Estimated by a model fitted to DFT

Task: estimate the ML-estimated HSE06 result for Si on Sn's site next to interstitial N in rutile SnO2 (P42/mnm).
Answer: binding energy Eb (neutral defects, > 0 is attractive) 0.82 eV

Q: What does surrogate HSE06 give for the complex formed by scandium substituting for zinc and yttrium substituting for zinc in zinc-blende ZnS?
A: The binding energy Eb (neutral defects, > 0 is attractive) is 0.82 eV.

Q: What does ML-HSE06 give for the complex formed by oxygen substituting for phosphorus and tantalum substituting for indium in zinc-blende InP?
A: The binding energy Eb (O_P× + Ta_In• → (O_P–Ta_In)•, > 0 is attractive) is 0.75 eV.

Task: estimate the ML-predicted HSE06 result for O on N's site next to interstitial Fe in wurtzite AlN (P63mc).
Answer: binding energy Eb (O_N′ + Fe_i× → (O_N–Fe_i)′, > 0 is attractive) 0.98 eV

Q: What does estimated HSE06 give for the complex formed by phosphorus substituting for boron and tin substituting for boron in BN (F-43m, No. 216)?
A: The binding energy Eb (P_B× + Sn_B• → (P_B–Sn_B)•, > 0 is attractive) is 0.65 eV.

Q: What does surrogate HSE06 give for the complex formed by fluorine substituting for oxygen and zirconium substituting for lanthanum in hexagonal La2O3 (P-3m1, No. 164)?
A: The binding energy Eb (Fermi energy at the conduction band edge, > 0 is attractive) is 0.32 eV.

Q: What does ML-HSE06 give for the complex formed by barium substituting for aluminum and a chlorine interstitial in theta-Al2O3?
A: The binding energy Eb (Ba_Al′ + Cl_i× → (Ba_Al–Cl_i)′, > 0 is attractive) is 0.67 eV.

Q: What does ML-estimated HSE06 give for S on O's site next to interstitial Ni in monoclinic HfO2 (P21/c)?
A: The binding energy Eb (S_O× + Ni_i•• → (S_O–Ni_i)••, > 0 is attractive) is 0.68 eV.

Q: What does ML-predicted HSE06 give for vanadium (V, which isn't a vacancy) on Si's site next to vanadium (V, which isn't a vacancy) on Si's site in 4H-SiC (P63mc)?
A: The binding energy Eb (vanadium_Si′ + vanadium_Si′ → (vanadium_Si–vanadium_Si)′′, > 0 is attractive) is -0.22 eV.

Task: estimate the ML-estimated HSE06 result for the complex formed by a beryllium interstitial and a vanadium interstitial in rhombohedral perovskite LaAlO3.
Answer: binding energy Eb (neutral defects, > 0 is attractive) 0.94 eV

Task: estimate the ML-predicted HSE06 result for the complex formed by a hydrogen interstitial and a nickel interstitial in Si-I.
Answer: binding energy Eb (neutral defects, > 0 is attractive) 0.45 eV

Task: estimate the estimated HSE06 result for Ga on O's site next to Mn on Sn's site in alpha-SnO (P4/nmm).
Answer: binding energy Eb (Ga_O• + Mn_Sn• → (Ga_O–Mn_Sn)••, > 0 is attractive) 1.29 eV

Task: estimate the ML-HSE06 result for the complex formed by beryllium substituting for gallium and chlorine substituting for nitrogen in wurtzite GaN.
Answer: binding energy Eb (Be_Ga′ + Cl_N•• → (Be_Ga–Cl_N)•, > 0 is attractive) 1.99 eV

Task: estimate the estimated HSE06 result for the complex formed by carbon substituting for oxygen and a copper interstitial in cubic Y2O3.
Answer: binding energy Eb (C_O•• + Cu_i• → (C_O–Cu_i)•••, > 0 is attractive) 0.37 eV

Q: What does estimated HSE06 give for the complex formed by strontium substituting for gallium and a vanadium interstitial in β-Ga2O3 (C2/m, No. 12)?
A: The binding energy Eb (neutral defects, > 0 is attractive) is 3.73 eV.

Task: estimate the estimated HSE06 result for the complex formed by carbon substituting for oxygen and titanium substituting for magnesium in MgO (Fm-3m, No. 225).
Answer: binding energy Eb (neutral defects, > 0 is attractive) 3.97 eV

Q: What does ML-HSE06 give for the complex formed by aluminum on a lattice site and zinc on a lattice site in cubic diamond (C)?
A: The binding energy Eb (Fermi energy at mid-gap, > 0 is attractive) is 1.99 eV.

Task: estimate the ML-HSE06 result for Re on Mo's site next to interstitial S in 2H-MoS2 (P63/mmc).
Answer: binding energy Eb (Re_Mo× + S_i× → (Re_Mo–S_i)×, > 0 is attractive) 0.58 eV

Task: estimate the ML-predicted HSE06 result for Ca on Hf's site next to La on Zr's site in HfZrO4 (Pc) (an ordered alloy).
Answer: binding energy Eb (Fermi level at the host's own trapped hole's level, > 0 is attractive) 0.72 eV

Task: estimate the ML-HSE06 result for the complex formed by strontium substituting for indium and a cobalt interstitial in bixbyite In2O3.
Answer: binding energy Eb (Sr_In′ + Co_i• → (Sr_In–Co_i)×, > 0 is attractive) 0.61 eV

Q: What does surrogate HSE06 give for Al on Ti's site next to Li on Ti's site in rutile TiO2 (P42/mnm)?
A: The binding energy Eb (neutral defects, > 0 is attractive) is 0.51 eV.

Task: estimate the ML-estimated HSE06 result for the complex formed by antimony substituting for beryllium and a lithium interstitial in wurtzite BeO.
Answer: binding energy Eb (Sb_Be′ + Li_i• → (Sb_Be–Li_i)×, > 0 is attractive) 1.49 eV

Task: estimate the ML-estimated HSE06 result for the complex formed by fluorine substituting for sulfur and indium substituting for tungsten in 2H-WS2.
Answer: binding energy Eb (F_S× + In_W′′ → (F_S–In_W)′′, > 0 is attractive) 1.07 eV

Q: What does ML-estimated HSE06 give for the complex formed by lanthanum substituting for indium and nitrogen substituting for arsenic in CuAu-type In0.5Ga0.5As (an ordered alloy)?
A: The binding energy Eb (Fermi energy at the valence band edge, > 0 is attractive) is 0.56 eV.

Q: What does ML-estimated HSE06 give for the complex formed by phosphorus substituting for boron and a hydrogen interstitial in cubic BAs?
A: The binding energy Eb (neutral defects, > 0 is attractive) is 1.5 eV.

Task: estimate the estimated HSE06 result for the complex formed by a chromium interstitial and an iron interstitial in cubic AlAs.
Answer: binding energy Eb (Cr_i• + Fe_i• → (Cr_i–Fe_i)••, > 0 is attractive) 0.12 eV

Q: What does ML-estimated HSE06 give for the complex formed by zirconium substituting for copper and a hydrogen interstitial in Cu2O (Pn-3m, No. 224)?
A: The binding energy Eb (Zr_Cu• + H_i• → (Zr_Cu–H_i)••, > 0 is attractive) is -0.34 eV.

Q: What does surrogate HSE06 give for the complex formed by barium substituting for tungsten and nitrogen substituting for selenium in 2H-WSe2?
A: The binding energy Eb (neutral defects, > 0 is attractive) is 1.05 eV.

Q: What does ML-predicted HSE06 give for a vacancy of Ge next to interstitial Cu in diamond-cubic Ge (Fd-3m)?
A: The binding energy Eb (Fermi energy at the valence band edge, > 0 is attractive) is 1.01 eV.

Task: estimate the ML-estimated HSE06 result for the complex formed by carbon substituting for oxygen and magnesium substituting for germanium in α-quartz GeO2.
Answer: binding energy Eb (neutral defects, > 0 is attractive) 3.69 eV

Task: estimate the estimated HSE06 result for the complex formed by barium substituting for zirconium and lithium substituting for zirconium in baddeleyite (ZrO2).
Answer: binding energy Eb (Ba_Zr× + Li_Zr′ → (Ba_Zr–Li_Zr)′, > 0 is attractive) 2.19 eV

Q: What does ML-HSE06 give for the complex formed by aluminum substituting for silicon and a vanadium interstitial in ZrSiO4 (I41/amd, No. 141)?
A: The binding energy Eb (Al_Si′ + vanadium_i••• → (Al_Si–vanadium_i)••, > 0 is attractive) is 1.68 eV.